These calculated values have been blurred a little, so none is exact.

For MgS/In0.3125Ga0.6875P on GaAs(110) (remark: this method failed a lab check: barrier for electrons), the CBO (In0.3125Ga0.6875P relative to MgS) at the approximate HSE06+SOC level of theory is about -0.3 eV.
The approximate HSE06 pairing energy (neutral defects, > 0 is attractive) for a vacancy of Sn next to interstitial H in alpha-SnO (P4/nmm) is 2.32 eV.
At the approximate r²SCAN level, the solute segregation energy ΔE_seg referenced to a bulk-like site in Ge for the Br interstitial at the interface between the Ge layer and the underlying Si0.25Ge0.75(001) (areal density 0.79 × 10¹⁴ cm⁻²) (remark: the alloy is an ordered stand-in) is about -0.06 eV.
For the charge-state transition level (1+/0) referenced to the VBM for the boron–fluorine complex (B_Mg–F_O) in rocksalt MgO (remark: B_Mg–F_O can rearrange into a lower defect), the approximate r²SCAN value is about 4.5 eV.
Approximate r2SCAN+rVV10 with HSE06 band edges predicts the CBO (BaHCl relative to In2O3) for P4/nmm BaHCl(001) on Ia-3 In2O3(100) to be 3.2 eV.
As for Si on Ge's site next to Si on Ge's site in diamond-cubic Ge (Fd-3m), the pairing energy (Fermi energy at mid-gap, > 0 is attractive) with approximate HSE06 comes out at about 0.0 eV.
With approximate HSE06, the charge-state transition level (2+/0) referenced to the VBM for the silicon–hydrogen complex (Si_N–H_i) in beta-Si3N4 is about 2.3 eV.
Based on approximate r²SCAN, the energy difference ΔE for Si-site substitution in bulk-like Si, measured from the main interface site for C incorporated on Ge or Si sites at the boundary between the Ge layer and the underlying Si(110) (areal density 1.59 × 10¹⁴ cm⁻²) is estimated at about 0.05 eV.
The table lists the approximate HSE06 pairing energy (neutral defects, > 0 is attractive) for the lanthanum–yttrium complex (La_Ca–Y_Ca) in CaF2 (calcium fluoride) (No. 225) (remark: the host may rearrange around La_Ca–Y_Ca(0)) as 1.1 eV.
[approximate r²SCAN] The charge-state transition level (0/1-) referenced to the VBM for a native carbon interstitial in diamond (C) is about 3.38 eV.
Method: approximate r²SCAN; property: charge-state transition level (2+/1+) referenced to the VBM; structure: the aluminum–sulfur complex (Al_Si–S_O) in low quartz (SiO2); value: about 0.30 eV.
Next is a crystalline WZrC2/a-HfO2 gate stack, interfacial oxygen 2 nm⁻² (remark: a learned potential made the glass), where approximate r²SCAN puts the unrelaxed work of adhesion at about 3.34 J/m².
In the approximate r²SCAN description of Se_Ge at the GaAs/Ge(110) heterointerface (areal density 1.46 × 10¹⁴ cm⁻²), the E(Ge site, 2nd atomic layer of Ge) − E(main interface site) is about 0.29 eV.
